Surrogate-model predictions

## diamond cubic Si (Fd-3m), I atom occupying a Si site paired with a Fe atom at an interstitial site
surrogate HSE06 results
binding energy of the pair in charge state +1: 0.58 eV

## bixbyite Sc2O3, substitutional Cl on the O site next to one H atom in an interstitial position
ML-estimated HSE06 results
binding energy of the 0 complex: 0.53 eV

## zinc-blende GaAs, single As vacancy in the first coordination shell of Se on the As sublattice
surrogate HSE06 results
complex binding energy, Se_As(+1) + v_As(+1) → Se_As–v_As(+2): -0.04 eV

## tetragonal SrTiO3 (I4/mcm), Al-on-Ti substitution directly beside Be occupying one Sr site
estimated HSE06 results
remark: shallow levels aren't counted
+1/0 ionization level above the VBM: 0.55 eV

## β-Ga2O3, Si occupying one O site immediately neighbouring one Sn atom in place of a host Ga atom
ML-predicted HSE06 results
remark: shallow levels aren't counted
transition level above valence band (0/-1): 3.08 eV

## zinc-blende ZnS, 1NN complex of Ti at a site normally held by Zn with a single Mn atom replacing Zn
surrogate HSE06 results
remark: shallow levels aren't counted
+2/+1 level relative to the VBM: 1.24 eV

## InGaZnO4 (P2/m), As_O-Na_Zn complex, an ordered alloy
surrogate HSE06 results
binding energy (positive if they attract) (As_O(+1) + Na_Zn(-1) → As_O–Na_Zn(0)): 0.66 eV

## hexagonal La2O3 (P-3m1), complex of silicon at a lanthanum site and a Cr_i interstitial
surrogate HSE06 results
remark: shallow levels aren't counted
transition level for +4/+3 relative to the VBM: 1.84 eV

## C (Fd-3m), nearest-neighbour configuration of the B_C substitutional defect and a single Cr interstitial
ML-HSE06 results
remark: shallow levels aren't counted
transition level above valence band (0/-1): 5.04 eV

## α-Ge, 1NN complex of the Al_Ge substitutional defect with F on the Ge sublattice
surrogate HSE06 results
stabilization energy of the pair in Al_Ge(-1) + F_Ge(+3) → Al_Ge–F_Ge(+2): 1.75 eV

## β-Si3N4, C at an interstitial site and S on the N sublattice on neighbouring sites
estimated HSE06 results
remark: shallow levels aren't counted
ε(0/-1) above the valence band maximum: 2.94 eV

## monoclinic HfO2, single Nb atom replacing Hf directly beside an extra Mn atom between lattice sites
surrogate HSE06 results
remark: shallow levels aren't counted
position of the +3/+2 level above the VBM: 2.4 eV

## 4H-SiC, substitutional F on the C sublattice next to S substituting for Si
ML-predicted HSE06 results
defect-pair binding energy for F_C(-1) + S_Si(0) → F_C–S_Si(-1): 2.99 eV

## rutile GeO2, interstitial F next to interstitial N
ML-estimated HSE06 results
binding energy, neutral complex from neutral partners: 2.17 eV

## zinc-blende InP (F-43m), C on P's site next to Ga on In's site
surrogate HSE06 results
binding energy of the -1 complex: -0.07 eV

## zinc-blende BAs, Li_i defect with an extra K atom between lattice sites as its nearest neighbour
surrogate HSE06 results
complex binding energy, K_i(+1) + Li_i(+1) → K_i–Li_i(+2): -0.22 eV

## baddeleyite (ZrO2), La_Zr-Mn_Zr complex
ML-HSE06 results
remark: shallow levels aren't counted
location of ε(+2/+1) above the valence band edge: 0.37 eV

## wurtzite GaN, Hf_Ga-Ga_i complex
ML-HSE06 results
remark: shallow levels aren't counted
+2/0 thermodynamic level below the CBM: 0.37 eV

## GaP (F-43m), -2 state of Ga-site Si with an adjacent Ga vacancy, zinc-blende
surrogate HSE06 results
diffusion barrier: 2.68 eV

## rhombohedral LaAlO3, Br_int carrying total charge -1
surrogate r2SCAN results
migration enthalpy: 1.28 eV

## HfZrO4 (Pc), 1NN complex of Mg substituting for Zr with interstitial O, an ordered alloy
ML-HSE06 results
remark: shallow levels aren't counted
transition level above valence band (0/-2): 1.64 eV

## bulk hexagonal BN, Fe on B's site next to interstitial Na
ML-predicted HSE06 results
binding energy (positive if they attract) (Fe_B(-1) + Na_i(0) → Fe_B–Na_i(-1)): 1.75 eV

## α-quartz SiO2, nearest-neighbour pair of Ca at a site normally held by Si and a single F interstitial
ML-predicted HSE06 results
binding energy, neutral complex from neutral partners: 1.97 eV

## fluorite CeO2, nearest-neighbor pair of a Re atom occupying a Ce site and P substituting for Ce
ML-predicted HSE06 results
remark: shallow levels aren't counted
position of the 0/-1 level above the VBM: 3.08 eV